# Predictions of a model fitted to DFT

- (NF3)(MoF4) (P21/c): ML-HSE06+D3 estimated band-gap energy 5.03 eV
- orthorhombic aluminium molybdate (Pbcn), V_Mo^0, molybdenum-rich environment: ML-r2SCAN defect formation enthalpy ΔH_f 12.34 eV
- amorphous As19Ge13Se68: ML-r²SCAN with HSE06's shift (remark: a learned potential made the glass; this method failed a lab check) estimated Tauc gap 1.72 eV
- Sr2In6Ga8Cu3Ag3Te26 (P21/c), at 300 K: ML-r²SCAN+rVV10 phonon thermal conductivity of the isotopically pure crystal 0.54 W/mK